At the ML-r²SCAN+rVV10 with HSE06 band edges level, a film of Os(0001) on CaO(001) (rock salt type) shows an n-type Schottky barrier of 3.05 eV. According to ML-r²SCAN, a neutral vacant tin site in In$_8$Sn$_3$ (space group #12) (Sn-rich) has a formation enthalpy of 0.20 eV. According to ML-r²SCAN, Ba$_3$BiBr$_3$O$_3$ (space group #62) (at 300 K) has a κ$_L$ (isotopically pure) of 0.72 W/m·K. At the ML-r²SCAN+rVV10 level, MnPt(001) (P4/mmm) deposited on AlSb(100) (F$\bar{4}$3m) (remark: this method failed a lab check) shows a W$_{sep}$ of 2.69 J m⁻². According to ML-r²SCAN, a PdZnZr(100) slab (space group #62) has a vacuum work function of 3.54 eV. At the ML-r²SCAN level, the interface between Co and SiO$_2$ (remark: a learned potential made the glass) shows an unrelaxed work of separation of 0.99 J m⁻². At the ML-r²SCAN+rVV10 with HSE06 band edges level, monolayer WSSe (S side down) on a Ru(10$\bar{1}$0) electrode (remark: this method failed a lab check) shows an n-type Schottky barrier of 0.71 eV. According to ML-r²SCAN+rVV10, Mn$_5$Ni$_3$Sb$_4$ (space group #215) has a bulk modulus B$_0$ of 104 GPa. At the ML-r²SCAN+rVV10 with HSE06 band edges level, As$_2$Se$_3$(010) (P2$_1$/c) on NaO(10$\bar{1}$0) (P$\bar{6}$2m) shows a valence band offset of As$_2$Se$_3$ with respect to NaO of 0.40 eV. At the ML-r²SCAN+rVV10 level, Al$_4$HgS$_9$Zn$_2$ (space group #5) shows an estimated E$_g$ of 2.72 eV. According to ML-r²SCAN with HSE06 band edges, N on S's site in IrSbS (space group Pbca) (in the growth that favours it most) (remark: further charges may be stable) has an energy of defect formation with the Fermi level at the gap centre of 3.09 eV. At the ML-r²SCAN level, amorphous W$_{56}$N$_{44}$ (remark: a learned potential made the glass) shows a density of 14.75 g/cm³. At the ML-HSE level, CaGaAlTe4 (space group I-4) shows an estimated E$_g$ of 2.35 eV. At the ML-r²SCAN+rVV10 level, amorphous 53SiO$_2$-41ZrO$_2$-6BaO (mol%) (remark: a learned potential made the glass) shows an E$_{form}$ of -3.26 eV/atom. According to ML-r²SCAN+rVV10, a C$_6$H$_{12}$N$_2$O$_6$P$_2$Mg$_2$(001) slab (space group #14) (from the bulk band edges) has an ionization potential of 6.73 eV. According to ML-r²SCAN, MnO$_6$P$_2$ (space group #15) has a formation energy of -2.34 eV/atom.